Q: What does ML-HSE06+SOC give for the Ge0.03125Si0.96875/Ge heterojunction, pseudomorphic on Ge(110) (remark: this method failed a lab check)?
A: The Ev(Si0.96875Ge0.03125) - Ev(Ge) is -0.55 eV.

Task: estimate the ML-HSE06+SOC result for the AlP/In0.8125Al0.1875As0.9375Sb0.0625 heterojunction, pseudomorphic on AlAs0.5Sb0.5(001) (remark: this method failed a lab check).
Answer: Ev(AlP) - Ev(In0.8125Al0.1875As0.9375Sb0.0625) -0.65 eV

Q: What does ML-HSE06+SOC give for Al0.5Ga0.5Sb/In0.4375Al0.5625As0.375Sb0.625 on Al0.8125Ga0.1875Sb(001) (remark: this method failed a lab check)?
A: The Ev(Al0.5Ga0.5Sb) - Ev(In0.4375Al0.5625As0.375Sb0.625) is 0.20 eV.

Task: estimate the ML-HSE06+SOC result for the AlP0.25As0.75/In0.5625Al0.125Ga0.3125As0.5P0.5 heterojunction, pseudomorphic on GaAs0.875Sb0.125(001) (remark: this method failed a lab check).
Answer: Ev(AlAs0.75P0.25) - Ev(In0.5625Al0.125Ga0.3125As0.5P0.5) -0.38 eV

Q: What does ML-HSE06+SOC give for the Cd0.6875Hg0.3125Te/Mg0.4375Cd0.5625Te heterojunction, pseudomorphic on Hg0.4375Mg0.5625Te(110) (remark: this method failed a lab check)?
A: The Ev(Hg0.3125Cd0.6875Te) - Ev(Cd0.5625Mg0.4375Te) is 0.50 eV.

Q: What does ML-HSE06+SOC give for the Sn0.0625Si0.9375/Sn0.125Si0.875 heterojunction, pseudomorphic on Si(001) (remark: this method failed a lab check)?
A: The Ev(Si0.9375Sn0.0625) - Ev(Si0.875Sn0.125) is -0.24 eV.

Q: What does ML-HSE06+SOC give for the Ga0.625Al0.375As/GaAs heterojunction, pseudomorphic on Al0.9375Ga0.0625P(001) (remark: this method failed a lab check)?
A: The Ev(Al0.375Ga0.625As) - Ev(GaAs) is -0.23 eV.

Task: estimate the ML-HSE06+SOC result for the Ge0.78125Si0.21875/Ga0.375In0.625P heterojunction, pseudomorphic on GaAs(110) (remark: this method failed a lab check).
Answer: Ev(Si0.21875Ge0.78125) - Ev(In0.625Ga0.375P) 0.79 eV